amorphous Ge15Zn12Te73 by ML-r²SCAN (remark: a learned potential made the glass) => static dielectric constant 26.4
P-4m2 AlInP2(001) [zincblende (100)] on Fd-3m C(100) by ML-r2SCAN+rVV10 with HSE06 band edges => valence offset (film less substrate) -0.20 eV
amorphous As oxynitride with 28% N by ML-r²SCAN (remark: a learned potential made the glass) => predicted gap with tail states 2.41 eV
interface between crystalline Mo3WN4 and Al2O3, with 7 O/nm² at the interface by ML-r²SCAN (remark: a learned potential made the glass) => unrelaxed work of separation 2.80 J/m²
Cl4CuHg in P21/c by ML-r2SCAN+rVV10 => hole mass 6.3 m_e
Se2TeY2 (110) in Immm by ML-r²SCAN => ionization energy 5.56 eV
interface between Bi (0001) and ZrO2 (110) (polar orthorhombic hafnia structure) by ML-r2SCAN+rVV10 with HSE06 band edges => electron barrier 2.56 eV
1L-α-In2Se3 (octahedral In down) contacted by Al (111) by ML-r2SCAN+rVV10 with HSE06 band edges (remark: this method failed a lab check) => electron barrier -0.44 eV
Ga2LaScSr4Te10 in Cmc21 by ML-HSE06 => predicted band gap 1.31 eV
19.8Ta2O5–32.3HfO2–24SiO2–24BaO glass (mol%) by ML-r2SCAN+rVV10 (remark: a learned potential made the glass) => formation energy -3.30 eV/atom
Ba6Cd2AuN in Cmc21 by ML-r²SCAN => shear modulus 7.2 GPa
Rh2Ru5AlB2 in P4/mbm by ML-r²SCAN => plasma frequency 3.97 eV
GaMo3Sc in I4mm by ML-r²SCAN => predicted band gap 0.00 eV
Au3GeKS4 in C2/c by ML-r²SCAN (remark: without LO-TO splitting) => highest zone-center phonon frequency 393 cm-1
LiSrAs in Pnma, (100) surface by ML-r2SCAN+rVV10 => ionization energy 2.24 eV
PtRh2Sb in Immm, Sb_Rh + Rh_Sb antisite pair, charge: 0 by ML-r²SCAN => energy to exchange two nearby atoms 2.13 eV
NbBi7Pd7Ru14 in P4/mmm, (111) surface by ML-r²SCAN => work function 4.28 eV
Cd3In2Te6 in C2 by ML-DD-RSH-CAM with spin-orbit coupling => predicted band gap 1.54 eV
Hf3In2N2 in R-3m by ML-r²SCAN => formation energy -1.13 eV/atom
La3GdTi4O14 in R-3m by ML-r²SCAN => electronic permittivity by r2SCAN 5.51
interface between InZr and Al2O3 by ML-r²SCAN (remark: a learned potential made the glass) => unrelaxed work of separation 1.07 J/m²
81.2ZnO–17.3GeO2–1.5Ga2O3 glass (mol%) by ML-r2SCAN+rVV10 (remark: a learned potential made the glass) => Young's modulus 86 GPa
AlAs4LaP7Te3 in P-4m2 by ML-optB86b-vdW => formation energy -0.21 eV/atom
ScNiRuIn in Pmmm by ML-r²SCAN => plasma frequency 2.98 eV
interface of β-AlIn0.25Ga0.75O3 with β-Al0.25In0.25Ga1.5O3 on β-Al1.25In0.25Ga0.5O3(001) by an ML model of a dielectric-dependent hybrid+SOC (remark: this method failed a lab check) => hole barrier from the first layer into the second -0.16 eV
Al2AuInTe4 in I-42m, temperature: 300 by ML-r²SCAN => mean lattice thermal conductivity with one isotope of each element at 300 K by the Boltzmann equation in r2SCAN 0.80 W/(m K)
interface between K (110) and SnO2 (110) (rutile structure) by ML-r2SCAN+rVV10 (remark: this method failed a lab check) => work of separation 1.50 J/m²
interface of In0.3125Ga0.6875As with In0.5Al0.5As0.75Sb0.25 on GaAs(001) by ML-HSE06+SOC (remark: this method failed a lab check) => hole barrier from the first layer into the second -0.20 eV
Cd2HfO4 in Pbam by ML-r2SCAN0 (remark: without LO-TO splitting) => highest zone-center phonon frequency 665 cm-1
interface between CuAu (101) and YVO4 (100) (zircon structure) by ML-r2SCAN+rVV10 with HSE06 band edges => electron barrier 0.49 eV
ordered Rb0.5Na0.5Tl2GeP3 (11-1) in C2/m by ML-r2SCAN+rVV10 => ionization energy 3.79 eV
As4Ba3Pd2 (20-1) in C2/m by ML-r2SCAN+rVV10 => surface energy 0.79 J/m2